Surrogate-model predictions

| Formula | Functional | Remark | Result |
|---|---|---|---|
| cubic TiW(100) [bcc (100)] with a trigonal IrGe4(0001) overlayer | ML-r2SCAN+rVV10 | - | work of separation (WoS) 4.3 J/m^2 |
| TiO2(100) (P4_2/mnm) with a monoclinic Hf2Te(001) overlayer | ML-r2SCAN+rVV10 | this method failed a lab check: work of separation | work of separation (WoS) 1.2 J/m^2 |
| orthorhombic Fe3Al2Si4(010) with a hexagonal CuS(0001) overlayer | ML-r2SCAN+rVV10 | - | work of separation (WoS) 2.5 J/m^2 |
| cubic KZnF3(100) with a hexagonal CuScO2(11-20) overlayer | ML-r2SCAN+rVV10 | - | work of separation (WoS) 1.3 J/m^2 |
| I41/amd Mg2NF(001) on Pn-3m Cu2O(110) | ML-r2SCAN+rVV10 | - | work of separation (WoS) 1.8 J/m^2 |
| orthorhombic BaPdS2(010) with a tetragonal BaTiO3(110) overlayer | ML-r2SCAN+rVV10 | - | work of separation (WoS) 0.9 J/m^2 |
| R-3m PdCoO2(0001) on P-3m1 Co2AlSi2(11-20) | ML-r2SCAN+rVV10 | - | work of separation (WoS) 4.8 J/m^2 |
| P6322 Ni3N(10-11) on Pm-3m ScPt3(100) | ML-r2SCAN+rVV10 | - | work of separation (WoS) 4.1 J/m^2 |
| cubic ZnS(110) with a cubic LuRh2(110) overlayer | ML-r2SCAN+rVV10 | this method failed a lab check: work of separation | work of separation (WoS) 1.8 J/m^2 |
| AgMg(110) coating on rutile-type GeO2(101) | ML-r2SCAN+rVV10 | this method failed a lab check: a work of adhesion's change between two substrates | interfacial cleavage energy 2.7 J/m^2 |
| ZrSi2-type HfGe2(010) with a cubic CoSi(100) overlayer | ML-r2SCAN+rVV10 | - | work of separation (WoS) 3 J/m^2 |
| hexagonal InGaO3(0001) with a spinel Mg2GeO4(111) overlayer | ML-r2SCAN+rVV10 | - | work of separation (WoS) 2.7 J/m^2 |
| orthorhombic CoB(001) with a β-WP2(021) overlayer | ML-r2SCAN+rVV10 | - | work of separation (WoS) 3.2 J/m^2 |
| rhombohedral YOF(01-12) with a tetragonal Ta5Si3(211) overlayer | ML-r2SCAN+rVV10 | this method failed a lab check: work of separation | work of separation (WoS) 1.5 J/m^2 |
| I4/mmm Ba3In2O6(001) on P42/ncm AuI(001) | ML-r2SCAN+rVV10 | - | work of separation (WoS) 0.4 J/m^2 |
| tetragonal PbClF(001) with a β′-NbRu(101) overlayer | ML-r2SCAN+rVV10 | this method failed a lab check: work of separation | work of separation (WoS) 1.1 J/m^2 |
| fcc Al(111) with a Chevrel-phase Mo3Te4(01-12) overlayer | ML-r2SCAN+rVV10 | - | work of separation (WoS) 0.6 J/m^2 |
| α-BaCu2S2(100) with a hexagonal Ta4AlC3(0001) overlayer | ML-r2SCAN+rVV10 | this method failed a lab check: work of separation | work of separation (WoS) 3.2 J/m^2 |
| cubic CoGa(111) with a monoclinic Ni3Sn4(100) overlayer | ML-r2SCAN+rVV10 | - | work of separation (WoS) 3.5 J/m^2 |
| Cmcm LaRh(001) on P42/mnm MgF2(100) | ML-r2SCAN+rVV10 | this method failed a lab check: work of separation | work of separation (WoS) 0.6 J/m^2 |
| P63/mmc Co(10-10) on Fm-3m KF(100) | ML-r2SCAN+rVV10 | this method failed a lab check: work of separation | work of separation (WoS) 0.4 J/m^2 |
| orthorhombic Bi2GeO5(100) with an orthorhombic CoB(210) overlayer | ML-r2SCAN+rVV10 | this method failed a lab check: work of separation | work of separation (WoS) 1.6 J/m^2 |
| hexagonal Sr(0001) with an orthorhombic NiGe(001) overlayer | ML-r2SCAN+rVV10 | - | work of separation (WoS) 2 J/m^2 |
| tetragonal NbAs(001) with a TiSi2(010) (Fddd) overlayer | ML-r2SCAN+rVV10 | - | work of separation (WoS) 3.9 J/m^2 |
| trigonal SrMg2As2(10-11) with a tetragonal FePt(100) overlayer | ML-r2SCAN+rVV10 | this method failed a lab check: work of separation | work of separation (WoS) 1.6 J/m^2 |
| B2 TiTc(110) with a monoclinic TaSb2(001) overlayer | ML-r2SCAN+rVV10 | - | work of separation (WoS) 4.1 J/m^2 |
| hexagonal Dy(0001) with an orthorhombic Ru2Si(100) overlayer | ML-r2SCAN+rVV10 | - | work of separation (WoS) 4.5 J/m^2 |
| fcc Ag(110) with a tetragonal Ti4O5(100) overlayer | ML-r2SCAN+rVV10 | - | work of separation (WoS) 1.5 J/m^2 |
| orthorhombic SrCaSn(100) with a CsCl-type YbIn(111) overlayer | ML-r2SCAN+rVV10 | this method failed a lab check: work of separation | work of separation (WoS) 1.6 J/m^2 |
| P42/n Hf3Ge(110) on Fd-3m YRh2(110) | ML-r2SCAN+rVV10 | - | work of separation (WoS) 5.1 J/m^2 |
| cubic PbSe(100) with a cubic ScAs(100) overlayer | ML-r2SCAN+rVV10 | this method failed a lab check: work of separation | work of separation (WoS) 0.5 J/m^2 |
| monoclinic NbSe3(001) with a hexagonal Nb5N6(10-10) overlayer | ML-r2SCAN+rVV10 | - | work of separation (WoS) 1.8 J/m^2 |